compound; space group; theory; bulk modulus [GPa]
AsSbO2Se; R3m; ML-r2SCAN+D4; 25.6
Cu2MoTe4; I-42m; ML-r2SCAN+rVV10; 26.9
SrV3O6; P2_1/c; ML-r2SCAN+U; 145
ordered GaSb0.75As0.25; P6_3mc; ML-r2SCAN+rVV10; 59
Pb5V3O12F; P63/m; ML-DFT-r2SCAN; 54
LaPt2Ga3; Immm; ML-DFT-r2SCAN; 119
Pd6HgTe2; I4mm; ML-DFT-r2SCAN; 112
AuPb4O5; I4/m; ML-DFT-PBEsol; 54
ScInRh16; Pm; ML-DFT-r2SCAN; 246
Y8As9S7; R3m; ML-DFT-r2SCAN; 78
ScBiF6; Amm2; ML-r2SCAN+rVV10; 90
La3Ni2Al9; Imm2; ML-DFT-r2SCAN; 80
Ti4GaMn5; P4/mmm; ML-DFT-r2SCAN; 87
BiNbF8; P2_1; ML-r2SCAN+rVV10; 24.6
MgO2Pb; Fm-3m; ML-DFT-r2SCAN; 103
Sr2Y2Sn; P4/mmm; ML-r2SCAN+rVV10; 32.5
ScZr4P5; I4/mmm; ML-DFT-r2SCAN; 134
Ca2TiZrAs4; P2/m; ML-DFT-r2SCAN; 77
TaPd6Al; P4/mmm; ML-DFT-r2SCAN; 204
SrCoAlAs2; I-4m2; ML-DFT-r2SCAN; 60
CsCS3; C2; ML-DFT-r2SCAN; 11.0
Sr3CuAg2; Pnma; ML-r2SCAN+rVV10; 29.5
Sr2Ga2I; P63/mmc; ML-DFT-r2SCAN; 34.9
Rb2SnF8; I-43m; ML-DFT-r2SCAN; 16.2
SrLaNiSbO6; Pc; ML-DFT-r2SCAN; 155
Na2HgGeS4; Pc; ML-r2SCAN+rVV10; 33.9
Fe6MoSi2; P-62m; ML-DFT-r2SCAN; 181
C5H6AgIN2O4; P-1; ML-r2SCAN+rVV10; 19.8
CaPd2Cu3; P-62c; ML-DFT-r2SCAN; 114
Nb5V; P1; ML-DFT-r2SCAN; 159
K4F2S11; P-1; ML-r2SCAN+rVV10; 16.2
HoPd5P; P4/mmm; ML-DFT-r2SCAN; 160